Estimates for ideal, clean interfaces

- Cmc21 K2Se3(100) on Fd-3m La2Zr2O7(110): ML-predicted r²SCAN+rVV10 work of separation 0.46 J/m²
- ZrAl3(101) (I4/mmm) with a Nb5B6(010) (Cmmm) overlayer: ML-predicted r²SCAN+rVV10 work of separation 4.17 J/m²
- ScVO4(100) (I4_1/amd) with a Pd3Te2(010) (Cmcm) overlayer: ML-predicted r²SCAN+rVV10 (remark: this method failed a lab check: work of separation) work of separation 0.6 J/m²
- Li(110)/rock salt-type NbC(110) interface: ML-predicted r²SCAN+rVV10 (remark: this method has passed no lab check, and failed one on pairs that react) work of separation 2.76 J/m²
- Pd(001)/rhombohedral perovskite-type LaAlO3(11−20) interface: ML-predicted r²SCAN+rVV10 (remark: this method failed a lab check: a work of adhesion's change between two substrates) work of separation 1.42 J/m²
- FePt(001) (P4/mmm) with a NbPd3(101) (I4/mmm) overlayer: ML-predicted r²SCAN+rVV10 work of separation 5.11 J/m²
- Cmcm Nb2B3(010) on P4/mbm Hf3Ge2(100): ML-predicted r²SCAN+rVV10 work of separation 4.01 J/m²
- Ta2GaC(0001) (P6_3/mmc) with a Ni3N(0001) (P6_322) overlayer: ML-predicted r²SCAN+rVV10 work of separation 5.68 J/m²
- CaCd2Sb2(01-11) (P-3m1) with a Pt(111) (Fm-3m) overlayer: ML-predicted r²SCAN+rVV10 (remark: this method failed a lab check: work of separation) work of separation 2.43 J/m²
- Nb3Au(111) (Pm-3n) with an AcH2(111) (Fm-3m) overlayer: ML-predicted r²SCAN+rVV10 work of separation 2.63 J/m²
- Mg2Ge(111) (Fm-3m) with a La2GeI2(0001) (R-3m) overlayer: ML-predicted r²SCAN+rVV10 work of separation 0.44 J/m²
- P63mc CdSe(0001)A on I4/mcm TlInTe2(100): ML-predicted r²SCAN+rVV10 work of separation 0.51 J/m²
- TbHg(111) (Pm-3m) with a Co2AlSi2(11-20) (P-3m1) overlayer: ML-predicted r²SCAN+rVV10 work of separation 2.47 J/m²
- WSi2(001) (I4/mmm) with a TaN(100) (Fm-3m) overlayer: ML-predicted r²SCAN+rVV10 work of separation 3.43 J/m²
- Sr(111)/N-terminated TaN(11−21) (ε-TaN type) interface: ML-predicted r²SCAN+rVV10 (remark: this method has passed no lab check, and failed one on pairs that react) work of separation 2.33 J/m²
- Ge(100) (Fd-3m) with a Ru5Si3(100) (Pbam) overlayer: ML-predicted r²SCAN+rVV10 (remark: this method failed a lab check: work of separation) work of separation 3.7 J/m²